Calculated results with some random noise added

approximate HSE gives the complex formed by an O monovacancy and substitutional In on the Zn site in wurtzite zinc oxide a transition level below conduction band (+3/+1) of 1.37 eV.
approximate HSE predicts that the complex formed by a F interstitial and substitutional Mg on the Si site in quartz (silica) (P3221) (remark: Mg_Si–F_i(-1) can rearrange into a lower defect; Mg_Si–F_i can rearrange into a lower defect) has a transition level above valence band (-1/-2) of 3.12 eV.
approximate HSE gives the complex formed by a N monovacancy and substitutional O on the N site in beta-silicon nitride (remark: the host may rearrange around O_N–v_N(-4); O_N–v_N(-4) may not be converged; the host may rearrange around O_N(-3); some electrons of O_N(-3) may be the host's own) a binding energy (positive if they attract) (O_N(-3) + v_N(-1) → O_N–v_N(-4)) of 1.04 eV.
approximate HSE gives Au on Si's site next to In on Si's site in diamond cubic Si (Fd-3m) a transition level above valence band (+1/0) of 0.16 eV.
approximate HSE gives Ti on Al's site next to interstitial H in α-Al2O3 (R-3c) a binding energy (positive if they attract) (Ti_Al(+1) + H_i(+1) → Ti_Al–H_i(+2)) of -0.12 eV.
approximate HSE predicts that the complex formed by substitutional F on the O site and substitutional Al on the Sc site in bixbyite scandia has a binding energy (positive if they attract) (Fermi level at mid-gap) of 0.42 eV.
approximate HSE gives the complex formed by a H interstitial and substitutional La on the Hf site in polar orthorhombic hafnia (Pca21) a binding energy (positive if they attract) (Fermi level at mid-gap) of 0.65 eV.
approximate HSE gives the complex formed by substitutional Y on the Ge site and substitutional F on the O site in alpha-quartz germania (remark: Y_Ge can rearrange into a lower defect) a binding energy (positive if they attract) (F_O(+1) + Y_Ge(0) → F_O–Y_Ge(+1)) of 1.5 eV.
approximate HSE predicts that N on O's site next to interstitial H in HfSiO4 (I41/amd) (remark: N_O–H_i(+6) may not be converged; the host may rearrange around N_O–H_i(+6); N_O(+5) may not be converged; the host may rearrange around N_O(+5)) has a binding energy (positive if they attract) (Fermi level at the valence band's top) of -1.14 eV.
approximate HSE predicts that the complex formed by substitutional Y on the Sn site and substitutional Ga on the Sn site in alpha-tin monoxide has a binding energy (positive if they attract) (Ga_Sn(-1) + Y_Sn(+1) → Ga_Sn–Y_Sn(0)) of 0.44 eV.
approximate r²SCAN predicts that In migration by the interstitial mechanism in CaF2 (Fm-3m) (fluorite-type, charge +1) (remark: r2SCAN's barrier changed by -0.34 eV from the smaller supercell to the larger, so it may not be converged in the cell's size) has a migration barrier (in all three dimensions) of 1.71 eV.
approximate HSE gives the complex formed by an O self-interstitial and substitutional Ti on the In site in bixbyite indium(III) oxide (Ia-3) a binding energy (positive if they attract) (Ti_In(+1) + O_i(0) → Ti_In–O_i(+1)) of 0.61 eV.
approximate HSE gives the complex formed by a La monovacancy and substitutional N on the O site in hexagonal lanthana (remark: the host may rearrange around N_O–v_La(0)) a transition level below conduction band (0/-3) of 2.35 eV.
approximate HSE predicts that Cl on C's site next to Sc on Si's site in 4H-SiC (P63mc) has a transition level above valence band (+1/0) of 2.1 eV.
approximate HSE predicts that substitutional Sr on the Hf site in monoclinic ordered Hf0.5Zr0.5O2 (Pc) (an ordered alloy) (remark: the host may rearrange around Sr_Hf(+2); the host may rearrange around Sr_Hf(+1)) has a transition level above valence band (+2/+1) of 0.63 eV.
approximate HSE gives the complex formed by substitutional Mg on the Ti site and substitutional F on the O site in rutile titanium dioxide (remark: sensitive to the host's soft mode) a binding energy (positive if they attract) (Fermi level at mid-gap) of 0.6 eV.
approximate r²SCAN predicts that O diffusing interstitially in fluorite-type nickel disilicide has a migration barrier (in all three dimensions) of 1.21 eV.
approximate HSE predicts that Mn diffusing interstitially in orthorhombic disilicon dinitride oxide (charge state +2, unpaired electrons: 5) has a migration barrier (along [0 0 1]) of 0.76 eV.
approximate HSE predicts that the complex formed by a Se monovacancy and substitutional Re on the W site in 2H-tungsten diselenide has a transition level above valence band (+1/0) of 0.09 eV.
approximate r²SCAN predicts that Sn diffusing interstitially in bixbyite yttria (charge state +4) has a migration barrier (in all three dimensions) of 1.88 eV.
approximate HSE predicts that N on As's site next to Si on As's site in zinc-blende GaAs (F-43m) has a binding energy (positive if they attract) (between neutral defects) of 0.37 eV.
approximate HSE gives the complex formed by substitutional O on the N site and substitutional Hf on the Al site in wurtzite aluminum nitride (P63mc) a transition level below conduction band (-1/-2) of 0.19 eV.
approximate HSE gives C on B's site next to O on N's site in BN (F-43m) a transition level above valence band (+2/+1) of 1.41 eV.
approximate r²SCAN predicts that Cr migration by the vacancy mechanism in Pt (Fm-3m) (fcc, on Pt's site, paired with a vacancy of Pt) (remark: In r2SCAN the guest polarises the host, so that the supercell has 14 Bohr magnetons at the lowest form, and 8 at the saddle) has a migration barrier (in all three dimensions) of 0.89 eV.